# Learned estimates of DFT results (not calculations)

With ML-r2SCAN+U, we obtain for Li2Ca6Mn8H3Si15BO45 [P1] an energetic preference for ferromagnetism over the lowest-lying alternative ordering of -7 meV per magnetic atom.
Calculations on LaMn3AlSb4 [P2/m] with ML-r2SCAN meta-GGA yield an energetic preference for ferromagnetism over the lowest-lying alternative ordering of -88 meV per magnetic atom.